Ba2Co3Ge (R-3m) was studied in ML-r²SCAN, where its volume-normalised absorption cross-section of a small spherical particle in water over 400–700 nm equals 17.4 μm²/μm³.
chromium telluride (Cr3Te2) (Pmmm, No. 47) was studied in ML-r²SCAN, where its volume-normalised absorption cross-section of a small spherical particle in water over 400–700 nm equals 12.5 μm²/μm³.
niobium vanadium phosphide (Nb2VP2) (P4/mbm, No. 127) was studied in ML-r²SCAN, where its total solar absorptance of an opaque surface equals 40.2 %.
CdZn2O3 (Cc) was studied in ML-r²SCAN+rVV10 and r²SCAN, where its valence-band Fröhlich constant equals 1.55.